Fe in Mo at 400 K
functional: ML-r²SCAN
grain-boundary segregation free energy ΔG$_{seg}$: -0.7 eV

Mg in Cu at 600 K
functional: ML-r²SCAN
grain-boundary segregation free energy ΔG$_{seg}$: -0.5 eV

W with Ta in solid solution (600 K)
functional: ML-r²SCAN
grain-boundary segregation free energy ΔG$_{seg}$: -0.2 eV

Ta with Mg in solid solution (700 K)
functional: ML-r²SCAN
grain-boundary segregation free energy ΔG$_{seg}$: -0.6 eV

Co with Si in solid solution (650 K)
functional: ML-r²SCAN
grain-boundary segregation free energy ΔG$_{seg}$: -0.3 eV

Ir with O in solid solution (550 K)
functional: ML-r²SCAN
grain-boundary segregation free energy ΔG$_{seg}$: -1.4 eV

vanadium in hexagonal close-packed cobalt at 750 K
functional: ML-r²SCAN
grain-boundary segregation free energy ΔG$_{seg}$: -0.2 eV

I in Cu at 850 K
functional: ML-r²SCAN
grain-boundary segregation free energy ΔG$_{seg}$: -1.3 eV

Ru with In in solid solution (600 K)
functional: ML-r²SCAN
grain-boundary segregation free energy ΔG$_{seg}$: -0.7 eV

Co with Cl in solid solution (800 K)
functional: ML-r²SCAN
grain-boundary segregation free energy ΔG$_{seg}$: -1.2 eV

Ti with Ni in solid solution (700 K)
functional: ML-r²SCAN
grain-boundary segregation free energy ΔG$_{seg}$: -0.6 eV

Cu with Br in solid solution (650 K)
functional: ML-r²SCAN
grain-boundary segregation free energy ΔG$_{seg}$: -1.1 eV